## Ho₂O₂Se(0001) on CrCl₃(0001)
ML-r2SCAN+rVV10 results
remark: this method failed a lab check
work of separation: 0.3 J/m²

## F-43m GaP(110) on Pnma PtSi(101)
ML-r2SCAN+rVV10 results
remark: this method failed a lab check
work of separation: 1.6 J/m²

## Im-3m W(110) on I4/mmm K2HgO2(101)
ML-r2SCAN+rVV10 results
remark: this method failed a lab check
work of separation: 1.6 J/m²

## F-43m GaSb(110) on I4/mmm Ca4As2O(001)
ML-r2SCAN+rVV10 results
remark: this method failed a lab check
work of separation: 0.5 J/m²

## Cmc21 Ge2ON2(100) on Im-3m Li(110)
ML-r2SCAN+rVV10 results
remark: this method failed a lab check
work of separation: 4.0 J/m²

## KMgF₃(100) on cubic GeTe(100), coincidence cell 2
ML-r2SCAN+rVV10 results
remark: this method failed a lab check
work of separation: 0.3 J/m²

## ZrSiO₄(110) on SnS(100)
ML-r2SCAN+rVV10 results
remark: this method failed a lab check
work of separation: 0.3 J/m²

## Nb₂AlC(0001) on BP(100)
ML-r2SCAN+rVV10 results
remark: this method failed a lab check
work of separation: 4.4 J/m²

## Pmmn Cu3Al(100) on P63/mmc YSF(10-10)
ML-r2SCAN+rVV10 results
remark: this method failed a lab check
work of separation: 0.6 J/m²

## MgGeP₂(001) on InGaAs₂(001) [zincblende (100)], coincidence cell 2
ML-r2SCAN+rVV10 results
remark: this method failed a lab check
work of separation: 1.5 J/m²

## Pm-3m SrTiO3(110) on R-3m RbYS2(10-14)
ML-r2SCAN+rVV10 results
remark: this method failed a lab check
work of separation: 0.7 J/m²

## BaNbO₃(100) on Mg₃P₂(110)
ML-r2SCAN+rVV10 results
remark: this method failed a lab check
work of separation: 1.2 J/m²

## Li(100) on AgAlTe₂(110)
ML-r2SCAN+rVV10 results
remark: this method failed a lab check
work of separation: 1.3 J/m²

## K(110) on HfSiO₄(101)
ML-r2SCAN+rVV10 results
remark: this method failed a lab check
work of separation: 1.0 J/m²

## Fm-3m BaO(100) on Pnnm FeSe2(101)
ML-r2SCAN+rVV10 results
remark: this method failed a lab check
work of separation: 0.5 J/m²

## ZnRh₂O₄(100) on GaSb(110)
ML-r2SCAN+rVV10 results
remark: this method failed a lab check
work of separation: 2.3 J/m²

## Fm-3m TiC(100) on P4mm BaTiO3(100)
ML-r2SCAN+rVV10 results
remark: this method failed a lab check
work of separation: 1.8 J/m²

## Pt(111) on NiCl₂(0001), coincidence cell 2
ML-r2SCAN+rVV10 results
remark: this method failed a lab check
work of separation: 0.4 J/m²

## MnAs(10-10) on MgS(100), coincidence cell 2
ML-r2SCAN+rVV10 results
remark: this method failed a lab check
work of separation: 0.3 J/m²

## Ti₃B₄(001) on hexagonal C(0001)
ML-r2SCAN+rVV10 results
remark: this method failed a lab check
work of separation: 1.2 J/m²

## P4/mmm MnPt(101) on P6222 NbSi2(0001)
ML-r2SCAN+rVV10 results
remark: this method failed a lab check
work of separation: 3.9 J/m²

## Ni(110) on Ni₃Si(110)
ML-r2SCAN+rVV10 results
remark: this method failed a lab check
work of separation: 5.7 J/m²

## AcBr₃(10-10) on Mo₂GaC(0001)
ML-r2SCAN+rVV10 results
remark: this method failed a lab check
work of separation: 1.1 J/m²

## Nb₅Se₄(110) on CaMoO₄(001)
ML-r2SCAN+rVV10 results
remark: this method failed a lab check
work of separation: 0.7 J/m²